Approximate values: calculated results with some random noise added.

Based on approximate HSE06 + SOC, the conduction-band offset (second layer minus the first layer) for Mg0.1875Zn0.8125Te/Cd0.9375Hg0.0625Se, coherently strained to (110)-oriented Hg0.0625Cd0.9375Se is estimated at about -1.52 eV.
In the case of B on Mg's site in MgO (Fm-3m), the (+1/0) level's depth below the conduction band minimum from approximate hybrid DFT (HSE06) is 0.59 eV.
The approximate DFT (r2SCAN) energy barrier for three-dimensional migration for Mn diffusing interstitially in GaSb (F-43m, zinc-blende, singly positive, unpaired electrons: 4) is about 0.6 eV.
As for Al0.4375In0.5625P/Ga0.8125Al0.1875As, coherently strained to (001)-oriented GaAs, the conduction-band offset (second layer minus the first layer) with approximate HSE06 + SOC comes out at about -0.11 eV.
Using approximate DFT (r2SCAN), we find that the metastable (0/-1) level relative to the valence band maximum for F substituting for O next to F substituting for O (F_O–F_O) in α-Al2O3 (R-3c) is 7.27 eV.
In the case of Ge substituting for Al or Ga at the Al0.25Ga0.75As/GaAs(001) interface (1.56×10¹⁴ per cm²), the segregation energy from bulk Al0.25Ga0.75As from approximate DFT (r2SCAN) is about 0.03 eV.
Approximate hybrid DFT (HSE06) (+1/-1) level's depth below the conduction band minimum for a H interstitial defect (H_i) in theta-Al2O3: about 1.64 eV.
Note that the approximate DFT (r2SCAN) relative energy of the most stable configuration found at 4.35 Å separation (q = -2, closest pair set to zero) for a vacancy on the Al sublattice next to F substituting for O (V_Al–F_O) in rhombohedral perovskite AlLaO3 is about 0.79 eV.
The Eb (isolated defects minus complex) for neutral pair from neutral constituents that approximate hybrid DFT (HSE06) assigns to a vacancy on the N sublattice next to C substituting for N (V_N–C_N) in wurtzite GaN (P63mc) is 3.2 eV.
The table lists the approximate DFT (r2SCAN) (+2/+1) level relative to the valence band maximum for P on C's site next to S on C's site in C (Fd-3m) as about 1.8 eV.
Density functional theory with approximate DFT (r2SCAN) puts the E(Ge site, interior of Ge) − E(main interface site) for an interfacial Pb_Ge or Pb_Si defect in the Ge/Si(110) heterostructure (1.59×10¹⁴ per cm²) at about 0.02 eV.
